ML-r2SCAN+rVV10 gives 1L-ZrSe<sub>2</sub> on a Cu (110) electrode a work of adhesion W<sub>adh</sub> for rigid separation of 1.13 J m-2.
ML-r2SCAN+rVV10 predicts that 1L-SnO on a 1T-TaS<sub>2</sub> electrode has a work of adhesion W<sub>adh</sub> for rigid separation of 0.24 J m-2.